In place of calculations or measurements, all entries below give a machine-learned model's estimate of what the named method would yield. Some random noise has been added.

[estimated r2SCAN] The interfacial dopant segregation energy for an interface between HfSn and Si(001) containing an interstitial Hf atom (remark: an idealized interface) is -3.2 eV.
The table lists the estimated r2SCAN segregation energy (best interface site versus semiconductor bulk, negative values favour pile-up) for substitutional Zn at the SiGe(110) face beneath a layer of TaB (remark: an idealized interface) as -1.10 eV.
System: a single B interstitial at an interface site in the Mg/Si(001) stack (remark: an idealized interface); functional: estimated r2SCAN; segregation energy (negative when the best interface site is more stable than a site inside the semiconductor): about -2.7 eV.
For the relaxed interfacial work of separation of a layer of Nb(110) on a substrate of ζ-Fe2N-type Mo2C(111) with a sheet density of 6.1e14 C atoms per cm² sandwiched between them (remark: not checked against measurements), estimated r2SCAN yields 3.3 J/m².
Modelling Mg on a host lattice site at the plane of contact between NiGe (MnP type) and Si(110) (remark: an idealized interface) with estimated r2SCAN, one finds that the interfacial dopant segregation energy is -2.9 eV.
For H at an interstitial site at the buried interface of amorphous In0.9P0.1O1.6-covered Si(001) (remark: an idealized interface; a learned potential made the glass), we find the estimated r2SCAN minimum segregation energy (interface minus semiconductor interior, at the most favourable site) to be -1.9 eV.
The entry for the Ag(001)/quartz-type SiO2(0001) interface after the addition of C at an areal density of 7.8 nm^-2 (remark: this method failed a lab check: a work of adhesion's change between two substrates) records the estimated r2SCAN+rVV10 relaxed film-substrate work of separation as 0.21 J/m2.
When the defect in Ge (Fd-3m) made by adding interstitial C to the vacancy-centred ZnV cluster is treated with estimated HSE06, the sequential binding energy (energy with which the preformed neutral cluster holds one further neutral interstitial) is 4.7 eV.
The defect-pair binding energy obtained with estimated HSE06 for a single Mg atom replacing Si adjacent to the O_i defect in SiGe, ordered as zinc blende (the real alloy is random) (remark: all defects neutral) is 0.8 eV.
The predicted work of separation for an interface holding C at a dose of 1.1e15 cm^-2 between Tl(0001) and Al-ended aluminium diboride-type AlB2(0001) (remark: this method has passed no lab check, and failed one on pairs that react), using estimated r2SCAN+rVV10, is about 0.9 J/m².
When one Fe atom in an interstitial position sitting between the amorphous ZrO1.71N0.19 film and the SiGe3(001) surface (remark: an idealized interface; a learned potential made the glass) is treated with estimated r2SCAN, the segregation energy (energy change on moving the dopant from inside the semiconductor to its most stable interface site) is -0.71 eV.
Going by estimated r2SCAN, the relaxed film-substrate work of separation for a film of Nb(110) on HfSi2(111) (C49 structure) with 2.6 C atoms per square nanometre at the interface (remark: not checked against measurements) should be about 3.5 J/m².
The association energy (energy released on pairing, with all species neutral) obtained with estimated HSE06 for N substituting for Ge and interstitial Pd side by side in germanium is 1.0 eV.
